- Ba3La(AlO3)3 (space group R-3), temperature: 300: ML-r2SCAN isotopically pure average lattice thermal conductivity at 300 K (r2SCAN, BTE) 1.3 W/(m K)
- amorphous Al71Sc29 oxide: ML-HSE06 (remark: a learned potential made the glass) estimated electronic gap counting tail states 5.3 eV
- a-As0.66Ga0.34: ML-r²SCAN+D3 (remark: a learned potential made the glass) energy of formation -0.3 eV/atom
- LaAlO3/Ba0.5Sr0.5TiO3 heterostructure on KTaO3(001): an ML model of a dielectric-dependent hybrid + SOC (remark: this method failed a lab check) electron barrier from LaAlO3 into Ba0.5Sr0.5TiO3 -1.8 eV
- amorphous silicon boron strontium tungsten oxynitride (B/(Si+B+Sr+W) = 0.23, Sr/(Si+B+Sr+W) = 0.11, W/(Si+B+Sr+W) = 0.09, N/(N+O) = 0.58): ML-r²SCAN with HSE06's shift (remark: a learned potential made the glass; this method failed a lab check) estimated optical band gap (Tauc) 3.9 eV
- MnSb(10-10) (P63/mmc)/CdTe(100) (F-43m) Schottky contact: ML-r²SCAN+rVV10 with HSE06 band edges (remark: this method failed a lab check) n-type Schottky barrier height 0.5 eV
- a-As0.68Sb0.32: an ML model of a learned potential mass density (ρ) 5.3 g/cm³
- Ba2BeAl6O12 (space group P21), (101) surface: ML-r2SCAN ionization potential (IP) 5.4 eV